Neither calculated nor measured, every value below is a machine-learned model's estimate of what the named method would find. Some random noise has been added.

The estimated HSE06 value of the binding energy of the added interstitial for the complex formed when an extra S atom between lattice sites joins the Al4V cluster in diamond cubic Si (Fd-3m) (remark: all defects neutral) is 6.3 eV.
The estimated HSE06 functional places the cumulative binding energy for a monovacancy with two Sb and one C substituted in its first shell in α-germanium (remark: all defects neutral) at 3.0 eV.
Estimated HSE06 puts the E_bind (positive = bound) for neutral pair from neutral constituents for interstitial vanadium complexed with a cadmium dopant on a silicon site in zinc-blende Si₀.₅Ge₀.₅ (ordered mixed crystal) at 1.78 eV.
For the binding energy of the complex (neutral defects, positive = bound) of a pair made of W in an interstitial position and substitutional Cr on the Si site in zinc-blende Si₀.₅Ge₀.₅ (chemically ordered alloy), estimated HSE06 yields 2.4 eV.
Using estimated HSE06, we find that the binding energy (positive if bound) for neutral pair from neutral constituents for Ag on Si's site next to Bi on Si's site in diamond cubic Si (Fd-3m) is 1.8 eV.
[estimated HSE06] The association energy (neutral pair from neutral constituents, energy released on pairing) for a Pd atom occupying a Si lattice site adjacent to an interstitial Zn atom in zinc blende Si0.5Ge0.5 (an ordered alloy) is 2.1 eV.
Next is the vacancy–La complex (V_{Si}–La_{Si}) in zinc blende SiGe (ordered alloy), where estimated HSE06 puts the binding energy Eb for neutral defects (positive if bound) at about 3.2 eV.
